Estimated by a model fitted to DFT

compound  symmetry  case  method  remark  result
β-Ga<sub>2</sub>O<sub>3</sub>  -  F<sub>i</sub>-Fe<sub>Ga</sub> pair  ML-HSE06  shallow levels aren't counted  (-1/-2) charge transition level above the VBM 4.06 eV
N1 Ti1  -  migration of the Ga<sub>N</sub>–V<sub>N</sub> pair  ML-estimated r2SCAN  -  migration barrier 4.34 eV
ZnS  F-43m  Ni migration by the vacancy mechanism, zinc-blende, on Zn's site, paired with a vacancy of Zn, charge 0  surrogate r2SCAN  -  migration barrier 1.61 eV
ferroelectric orthorhombic HfO<sub>2</sub>  -  La<sub>Hf</sub>-Ag<sub>Hf</sub> pair  estimated HSE06  -  binding energy of the complex (isolated defects minus complex) for (Ag<sub>Hf</sub>–La<sub>Hf</sub>)<sup>×</sup> formed from Ag<sub>Hf</sub><sup>×</sup> + La<sub>Hf</sub><sup>×</sup> 0.92 eV
wurtzite AlN  P63mc  Ag on Al's site next to S on N's site  estimated HSE06  -  binding energy of the complex (isolated defects minus complex) for (Ag<sub>Al</sub>–S<sub>N</sub>)<sup>×</sup> formed from Ag<sub>Al</sub>′ + S<sub>N</sub><sup>•</sup> 1.17 eV
Si  -  Sb<sub>Si</sub>-Pd<sub>Si</sub> pair  ML-HSE06  shallow levels aren't counted  (0/-1) charge transition level above the VBM 1.01 eV
θ-Al<sub>2</sub>O<sub>3</sub>  #12  Be<sub>i</sub>-Br<sub>O</sub> pair  ML-predicted HSE06  -  binding energy of the complex (isolated defects minus complex) for (Br<sub>O</sub>–Be<sub>i</sub>)<sup>•••</sup> formed from Br<sub>O</sub><sup>•</sup> + Be<sub>i</sub><sup>••</sup> -0.89 eV
ZnTe  F-43m  Ta migration by the interstitial mechanism, zinc-blende, charge +1  estimated r2SCAN  -  migration barrier 1.26 eV